Estimates for ideal, clean interfaces

tetragonal YSi₂(001) on top of LaCuO₃(11-20) by surrogate r²SCAN+rVV10 => work of separation 3.75 J/m²
BaMoO₄(001) on top of K₂PtS₂(001) by surrogate r²SCAN+rVV10 => work of separation 0.29 J/m²
P6/mmm ZrB2(0001) on Fm-3m NbN(100) by surrogate r²SCAN+rVV10 => work of separation 3.55 J/m²
Ti₆Ge₅(011) on top of Nd₂S₃(101) by surrogate r²SCAN+rVV10 (remark: this method failed a lab check: work of separation) => work of separation 1.28 J/m²
Ta(110) bonded to berlinite-structured GaPO₄(01−12) by surrogate r²SCAN+rVV10 (remark: this method failed a lab check: a work of adhesion's change between two substrates) => work of separation 2.31 J/m²
P4/mmm MnIr(112) on I4/mmm Hf3Te2(001) by surrogate r²SCAN+rVV10 => work of separation 1.29 J/m²
TaSi₂(10-10) on top of SiO₂(001) (P4₁2₁2) by surrogate r²SCAN+rVV10 (remark: this method failed a lab check: work of separation) => work of separation 2.36 J/m²
TaNi₂(110) on top of La₂GeI₂(0001) by surrogate r²SCAN+rVV10 (remark: this method failed a lab check: work of separation) => work of separation 0.69 J/m²
NiSb(10-11) on top of CaSc₂O₄(100) by surrogate r²SCAN+rVV10 (remark: this method failed a lab check: work of separation) => work of separation 1.11 J/m²
Pnma Cr3C2(101) on I-42d CuAlSe2(101) by surrogate r²SCAN+rVV10 (remark: this method failed a lab check: work of separation) => work of separation 1.89 J/m²
Co₂AlSi₂(11-20) on top of CoSi₂(110) by surrogate r²SCAN+rVV10 => work of separation 3.58 J/m²
RuO₂(101) on top of Ta(111) by surrogate r²SCAN+rVV10 => work of separation 5.49 J/m²
P4/mbm YB4(001) on F-43m NdPdBi(110) by surrogate r²SCAN+rVV10 (remark: this method failed a lab check: work of separation) => work of separation 2.32 J/m²
TbZn(111) on top of PdHg(101) by surrogate r²SCAN+rVV10 => work of separation 2.59 J/m²
I41md TaP(001) on Fd-3m C(110) by surrogate r²SCAN+rVV10 (remark: this method failed a lab check: work of separation) => work of separation 5.99 J/m²